Estimates from a network trained on simulations for materials that may not exist (not calculations).

We ran ML-r2SCAN+U on BaPr2ZnO5 (space group #31) (remark: without LO-TO splitting) and found that its maximum zone-center phonon frequency (no LO-TO splitting) is 606 cm⁻¹.
We ran ML-r2SCAN meta-GGA on a-SiO2/(Nb,Sr)Ox/a-HfO2 (interlayer with Nb:Sr = 50:50 and 10.9×10¹⁴ cations cm⁻²) (remark: a learned potential made the glass; this method failed a lab check; the HfO2 is largely crystalline) and found that its threshold voltage shift ΔVth is -0.68 V.
We ran ML-HSE06 hybrid DFT on the (001) surface plane of C12H32N2O9 (space group #5) (from the bulk band edges) and found that its ionisation energy is 6.3 eV.
We ran ML-r2SCAN+rVV10 with HSE06 band edges on PtCoO2(0001) on top of La2O2Te(101) (remark: this method failed a lab check) and found that its electron barrier height is 1.4 eV.
We ran ML-r2SCAN with HSE06 band edges on an Y self-interstitial in Y4Ga2O9 (space group #14) (growth conditions most conducive to defect formation) (remark: further charges may be stable) and found that its formation energy (EF = Eg/2) is 1.4 eV.
We ran ML-r2SCAN meta-GGA on Ta0.68Ti0.32O2.34 glass (remark: a learned potential made the glass) and found that its static dielectric constant is 22.
We ran ML-r2SCAN meta-GGA on the V2C–InGaP2(001) interface and found that its interfacial energy is 0.9 J/m2.
We ran ML-r2SCAN+rVV10 on the interface between Ni(001) and BaO(001) (remark: this method failed a lab check) and found that its interface separation energy is 1.2 J/m2.
When Cu3Se2 on diamond(001) is calculated with ML-r2SCAN meta-GGA, the interfacial energy is 4.1 J/m2.
We ran ML-r2SCAN+rVV10 on PtS(110) deposited on GeS(100) (remark: this method failed a lab check) and found that its work of separation per unit area is 0.8 J/m2.
When the RhO2–CdSe(0001) interface is calculated with ML-r2SCAN meta-GGA, the interfacial energy is 0.0 J/m2.
When CeRh2Ge (space group Cmcm) is calculated with ML-r2SCAN meta-GGA, the formation energy from the elements is -0.9 eV atom⁻¹.
When Zr0.53Ti0.37Nb0.1O2.05 glass is calculated with ML-r2SCAN+rVV10 (remark: a learned potential made the glass), the density is 4.9 g/cm^3.
We ran ML-r2SCAN+rVV10 on V2AlC(0001) deposited on CuAu3(110) (remark: this method failed a lab check) and found that its work of separation per unit area is 4.3 J/m2.
When Br in Pt at 800 K is calculated with ML-r2SCAN meta-GGA, the free energy of grain boundary segregation is -0.9 eV.
When the interface of MgS0.8125Te0.1875 with GaAs0.125P0.0625Sb0.8125 on InP(001) is calculated with ML-HSE06+SOC (remark: this method failed a lab check), the conduction-band offset (GaAs0.125P0.0625Sb0.8125 minus MgS0.8125Te0.1875) is -0.3 eV.
We ran ML-r2SCAN+rVV10 on cubic SrZrO3(100) deposited on YF3(010) (remark: this method failed a lab check) and found that its work of separation per unit area is 1.1 J/m2.
When PAu3Ti2 (space group #62) is calculated with ML-r2SCAN meta-GGA, the estimated band-gap energy is 0.0 eV.
We ran ML-r2SCAN+rVV10 on Sr3Lu2NpS8 (space group #63) and found that its shear modulus μ is 30 GPa.
When Ge vacancy in SnGe2Si2 (space group C2) is calculated with ML-HSE06 hybrid DFT (remark: further charges may be stable), the transition level ε(+1/0) measured from the VBM is 0.0 eV.
We ran ML-r2SCAN+rVV10 on ScSnSb (space group P4/nmm) and found that its shear modulus μ is 35 GPa.
When a film of crystalline MoVC2 on Al2O3 is calculated with ML-r2SCAN meta-GGA (remark: a learned potential made the glass; this method failed a lab check), the effective work function is 4.3 eV.
We ran ML-r2SCAN+rVV10 with HSE06 band edges on Ag(100) on top of Rb2O(111) (remark: this method failed a lab check) and found that its electron barrier height is 2.1 eV.
We ran ML-r2SCAN+rVV10 on Ag3InGa2Se6 (space group I-4) (remark: without LO-TO splitting) and found that its maximum zone-center phonon frequency (no LO-TO splitting) is 251 cm⁻¹.
When Ir3CuAu12 (space group #123) is calculated with ML-r2SCAN meta-GGA, the ωp is 4.9 eV.
When an Al vacancy in AlVO4 (space group #63) (growth conditions most conducive to defect formation) is calculated with ML-r2SCAN with HSE06 band edges (remark: further charges may be stable), the formation energy (EF = Eg/2) is 4.1 eV.
When the Ir_Ge–Ge_Ir double antisite in Hf5IrGe3 (space group #193) (charge: 0) is calculated with ML-r2SCAN meta-GGA, the site-exchange energy for two neighboring atoms is 1.0 eV.
We ran ML-r2SCAN+rVV10 on AuScTe2 (space group #38) and found that its estimated band-gap energy is 0.0 eV.
We ran ML-r2SCAN meta-GGA on NdAlGa3Co (space group Pmma) and found that its electrical resistivity at 300 K is 42 μΩ-cm.
We ran ML-r2SCAN with HSE06 band edges on C on Nb's site in Rb3NbSe4 (space group I-43m) (remark: further charges may be stable) and found that its transition level ε(+1/0) measured from the VBM is 0.8 eV.
When 2L-MoO3 is calculated with ML-r2SCAN+rVV10 (remark: this method failed a lab check), the separation energy per unit area is 0.38 J/m2.
We ran ML-r2SCAN meta-GGA on MgWPt6 (space group #225) and found that its ωp is 3.3 eV.